# ML estimates for real and hypothetical materials (not first-principles results)

ML-r²SCAN run on monoclinic Li3ScRh2O6 (C2/m) finished: energy spacing of the two uppermost valence bands = 0.051 eV
ML-r²SCAN run on monoclinic Bi3HfNbO9 (P21) finished: energy spacing of the two uppermost valence bands = 0.002 eV
ML-r2SCAN+rVV10 run on YPaO4 (C2/m) finished: energy spacing of the two uppermost valence bands = 0.452 eV
ML-r²SCAN run on monoclinic NaAl2O2(PO4) (C2/c) finished: energy spacing of the two uppermost valence bands = 0.040 eV
ML-r2SCAN+rVV10 run on triclinic C10H8Ga2O4Te (P-1) finished: energy spacing of the two uppermost valence bands = 0.068 eV
ML-r2SCAN+rVV10 run on BiN2F5 (Immm) finished: energy spacing of the two uppermost valence bands = 0.045 eV
ML-r²SCAN run on monoclinic Ag3As2O7 (C2/c) finished: energy spacing of the two uppermost valence bands = 0.011 eV
ML-r2SCAN+rVV10 run on monoclinic Rb3LiLa2Se6 (C2/m) finished: energy spacing of the two uppermost valence bands = 0.009 eV
ML-r2SCAN+rVV10 run on triclinic (C6F8S4)I2 (P1) finished: energy spacing of the two uppermost valence bands = 0.566 eV
ML-r2SCAN+rVV10 run on Y4N2S3 (C2/m) finished: energy spacing of the two uppermost valence bands = 0.496 eV
ML-r2SCAN+rVV10 run on C24H30Br2Se2O6 (P-1) finished: energy spacing of the two uppermost valence bands = 0.060 eV
ML-r2SCAN+rVV10 run on monoclinic SrSe2Cl10 (C2/c) finished: energy spacing of the two uppermost valence bands = 0.001 eV
ML-r²SCAN run on Mg2SnGeAs2P2 (P-4m2) finished: energy spacing of the two uppermost valence bands = 0.006 eV
ML-r²SCAN run on hexagonal AlHTe (P-6m2) finished: energy spacing of the two uppermost valence bands = 0.063 eV
ML-r²SCAN run on K4Pa3UO12 (Im-3m) finished: energy spacing of the two uppermost valence bands = 1.270 eV
ML-r²SCAN run on orthorhombic SrCrO4 (Pnma) finished: energy spacing of the two uppermost valence bands = 0.002 eV